# Values estimated by a neural network for real and hypothetical materials (not calculations)

amorphous N0.6Ge0.4O1.9 on monolayer WSe2 by ML-r²SCAN with hybrid band edges (remark: a learned potential made the glass; this method failed a lab check) → band offset CBM(N0.6Ge0.4O1.9) − CBM(WSe2) 0.43 eV
GaN/a-Zr0.6Pr0.4O1.8 interface by ML-r²SCAN with hybrid band edges (remark: a learned potential made the glass; this method failed a lab check; 4f levels left out) → band offset CBM(Zr0.6Pr0.4O1.8) − CBM(GaN) 1.53 eV
GaN/a-SmInO3 interface by ML-r²SCAN with hybrid band edges (remark: a learned potential made the glass; this method failed a lab check; 4f levels left out) → band offset CBM(SmInO3) − CBM(GaN) -0.48 eV
amorphous Zr0.9Ca0.1O1.9 on 4H-SiC by ML-r²SCAN with hybrid band edges (remark: a learned potential made the glass; this method failed a lab check) → band offset CBM(Zr0.9Ca0.1O1.9) − CBM(4H-SiC) 0.32 eV
Si/a-LaTaO4 interface by ML-r²SCAN with hybrid band edges (remark: a learned potential made the glass; this method failed a lab check) → band offset CBM(LaTaO4) − CBM(Si) 1.46 eV
ML MoSe2/a-Y0.6Tm0.4O1.5 interface by ML-r²SCAN with hybrid band edges (remark: a learned potential made the glass; this method failed a lab check; 4f levels left out) → band offset CBM(Y0.6Tm0.4O1.5) − CBM(MoSe2) 2.99 eV
amorphous SnTiO4 on InAlAs2 by ML-r²SCAN with hybrid band edges (remark: a learned potential made the glass; this method failed a lab check) → band offset CBM(SnTiO4) − CBM(InAlAs2) 0.04 eV
amorphous Sn0.6Hf0.4O2 on GaN by ML-r²SCAN with hybrid band edges (remark: a learned potential made the glass; this method failed a lab check) → band offset CBM(Sn0.6Hf0.4O2) − CBM(GaN) -0.27 eV
amorphous Al0.8Si0.2O1.6 on Si by ML-r²SCAN with hybrid band edges, after melting in r²SCAN (remark: this method failed a lab check) → band offset CBM(Al0.8Si0.2O1.6) − CBM(Si) 1.73 eV
InAlAs2/a-Hf0.6Sm0.4O1.8 interface by ML-r²SCAN with hybrid band edges (remark: a learned potential made the glass; this method failed a lab check; 4f levels left out) → band offset CBM(Hf0.6Sm0.4O1.8) − CBM(InAlAs2) 1.84 eV
amorphous P0.8Mg0.2O1.4 on GaN by ML-r²SCAN with hybrid band edges (remark: a learned potential made the glass; this method failed a lab check) → band offset CBM(P0.8Mg0.2O1.4) − CBM(GaN) 4.49 eV
amorphous Zr0.6Sn0.4O2 on monolayer MoTe2 by ML-r²SCAN with hybrid band edges (remark: a learned potential made the glass; this method failed a lab check) → band offset CBM(Zr0.6Sn0.4O2) − CBM(MoTe2) 0.20 eV
amorphous Hf0.8Dy0.2O1.9 on monolayer WSe2 by ML-r²SCAN with hybrid band edges (remark: a learned potential made the glass; this method failed a lab check; 4f levels left out) → band offset CBM(Hf0.8Dy0.2O1.9) − CBM(WSe2) 1.83 eV
GaN/a-Ga0.6Zr0.4O1.46N0.16 interface by ML-r²SCAN with hybrid band edges (remark: a learned potential made the glass; this method failed a lab check) → band offset CBM(Ga0.6Zr0.4O1.46N0.16) − CBM(GaN) 1.07 eV
ML MoS2/a-Ga0.8Mg0.2O1.02N0.25 interface by ML-r²SCAN with hybrid band edges (remark: a learned potential made the glass; this method failed a lab check) → band offset CBM(Ga0.8Mg0.2O1.02N0.25) − CBM(MoS2) 0.77 eV
ML MoS2/a-La0.6P0.4O1.9 interface by ML-r²SCAN with hybrid band edges (remark: a learned potential made the glass; this method failed a lab check) → band offset CBM(La0.6P0.4O1.9) − CBM(MoS2) 3.76 eV